Machine-learning estimates, not calculations

ML-HSE06 predicts that Be on Hf's site next to Sr on Hf's site in monoclinic HfO2 [P21/c] has a binding energy (neutral defects, energy cost of separating the pair) of 2.13 eV.
surrogate HSE06 predicts that the Si_W-Ti_W associate in tungstenite (WS₂) [P6₃/mmc] has a binding energy (Si_W× + Ti_W× ⇌ (Si_W-Ti_W)×, energy cost of separating the pair) of 0.13 eV.
ML-estimated HSE06 gives the P_O-Zr_Al associate in α-Al₂O₃ a binding energy (P_O′ + Zr_Al′ ⇌ (P_O-Zr_Al)′′, energy cost of separating the pair) of 0.29 eV.
ML-estimated HSE06 gives the Cd_Ga-Nb_Ga associate in Ga1 N1 a binding energy (Cd_Ga′ + Nb_Ga•• ⇌ (Cd_Ga-Nb_Ga)•, energy cost of separating the pair) of 1.13 eV.
ML-estimated HSE06 predicts that O on C's site next to Te on Si's site in 3C-SiC [F-43m] has a binding energy (neutral defects, energy cost of separating the pair) of 1.97 eV.
ML-estimated HSE06 gives the F_Si-Feᵢ associate in zinc blende Si₀.₅Ge₀.₅ (alloy with ordered site occupancy) a binding energy (F_Si× + Feᵢ× ⇌ (F_Si-Feᵢ)×, energy cost of separating the pair) of 1.14 eV.
surrogate HSE06 gives the Beᵢ-Cuᵢ associate in h-BN a binding energy (neutral defects, energy cost of separating the pair) of 1.23 eV.
ML-estimated HSE06 gives Y on Zr's site next to interstitial N in monoclinic ZrO2 [P21/c] a binding energy (Y_Zr′ + Nᵢ•• ⇌ (Y_Zr-Nᵢ)•, energy cost of separating the pair) of 0.67 eV.
ML-HSE06 gives the In_Ga-Cuᵢ associate in beta-Ga₂O₃ a binding energy (In_Ga× + Cuᵢ•• ⇌ (In_Ga-Cuᵢ)••, energy cost of separating the pair) of -0.03 eV.
estimated HSE06 gives the Al_Hf-Sr_Hf associate in ordered Hf₀.₅Zr₀.₅O₂ [Pc] (alloy with ordered site occupancy) a binding energy (neutral defects, energy cost of separating the pair) of 1.42 eV.
ML-estimated HSE06 predicts that the Fe_Sc-Te_O associate in cubic Sc₂O₃ [Ia-3] has a binding energy (Fe_Sc× + Te_O•• ⇌ (Fe_Sc-Te_O)••, energy cost of separating the pair) of 1.4 eV.
ML-predicted HSE06 gives the C_As-W_B associate in zinc blende BAs a binding energy (C_As′ + W_B• ⇌ (C_As-W_B)×, energy cost of separating the pair) of 1.25 eV.
estimated HSE06 predicts that Zn on Si's site next to interstitial Fe in diamond cubic Si [Fd-3m] has a binding energy (p-type limit, EF = Ev, energy cost of separating the pair) of 1.13 eV.
ML-HSE06 predicts that Ge on Si's site next to P on Si's site in alpha-quartz SiO2 [P3221] has a binding energy (Ge_Si× + P_Si• ⇌ (Ge_Si-P_Si)•, energy cost of separating the pair) of 0.09 eV.
ML-predicted HSE06 predicts that the Be_Al-Sr_Al associate in Al1 N1 has a binding energy (Be_Al′ + Sr_Al× ⇌ (Be_Al-Sr_Al)′, energy cost of separating the pair) of 0.86 eV.
ML-predicted HSE06 predicts that the C_La-Liᵢ associate in hexagonal La₂O₃ has a binding energy (C_La′′′ + Liᵢ• ⇌ (C_La-Liᵢ)′′, energy cost of separating the pair) of 1.43 eV.
estimated HSE06 predicts that the Ge_La-Hf_Al associate in rhombohedral LaAlO₃ [R-3c] has a binding energy (Ge_La′′′ + Hf_Al• ⇌ (Ge_La-Hf_Al)′′, energy cost of separating the pair) of 0.93 eV.
ML-predicted HSE06 predicts that the Cd_Ga-Si_As associate in As1 Ga1 has a binding energy (p-type limit, EF = Ev, energy cost of separating the pair) of 0.13 eV.
ML-HSE06 predicts that Cl on Te's site next to Cu on Zn's site in ZnTe [F-43m] has a binding energy (Cl_Te′ + Cu_Zn′ ⇌ (Cl_Te-Cu_Zn)′′, energy cost of separating the pair) of 0.01 eV.
estimated HSE06 predicts that the B_Si-Cl_O associate in zircon-type HfSiO₄ has a binding energy (neutral defects, energy cost of separating the pair) of 7.07 eV.
surrogate HSE06 gives the W_In-Vac_In associate in In1 P1 a binding energy (W_In•• + Vac_In′ ⇌ (W_In-Vac_In)•, energy cost of separating the pair) of 1.7 eV.
estimated HSE06 predicts that Sn on Mg's site next to interstitial C in MgO [Fm-3m] has a binding energy (Sn_Mg•• + Cᵢ× ⇌ (Sn_Mg-Cᵢ)••, energy cost of separating the pair) of 0.51 eV.
estimated HSE06 gives the Vac_Ge-Crᵢ associate in Ge a binding energy (Vac_Ge′′′ + Crᵢ• ⇌ (Vac_Ge-Crᵢ)′′, energy cost of separating the pair) of 2.58 eV.
ML-HSE06 gives the Be_Ti-P_Sr associate in tetragonal SrTiO₃ a binding energy (neutral defects, energy cost of separating the pair) of 3.7 eV.
ML-HSE06 gives the Ca_Ga-Na_Ga associate in Ga1 Sb1 a binding energy (Ca_Ga′ + Na_Ga′′ ⇌ (Ca_Ga-Na_Ga)′′′, energy cost of separating the pair) of -0.45 eV.
ML-predicted HSE06 predicts that the As_Sn-Mnᵢ associate in rutile SnO₂ has a binding energy (As_Sn• + Mnᵢ•• ⇌ (As_Sn-Mnᵢ)•••, energy cost of separating the pair) of -0.16 eV.
surrogate HSE06 gives the Ag_Ga-Li_Ga associate in CuAu-type In₀.₅Ga₀.₅As (alloy with ordered site occupancy) a binding energy (Ag_Ga× + Li_Ga× ⇌ (Ag_Ga-Li_Ga)×, energy cost of separating the pair) of 0.42 eV.
surrogate HSE06 gives Ge on Si's site next to interstitial Cr in β-Si3N4 [P63/m] a binding energy (Ge_Si× + Crᵢ•• ⇌ (Ge_Si-Crᵢ)••, energy cost of separating the pair) of 0.17 eV.
estimated HSE06 gives the B_In-Li_Zn associate in Ga1 In1 O4 Zn1 [P2/m] (alloy with ordered site occupancy) a binding energy (B_In• + Li_Zn× ⇌ (B_In-Li_Zn)•, energy cost of separating the pair) of 0.55 eV.